Q: What does ML-r2SCAN+rVV10 with HSE06 band edges give for monolayer SnS2 on Pb(110) (remark: this method failed a lab check)?
A: The electron barrier height is 0.16 eV.

Task: estimate the ML-r2SCAN meta-GGA result for orthorhombic Sn$_3$AlTi$_5$ in No. 62.
Answer: enthalpy of formation -0.40 eV/atom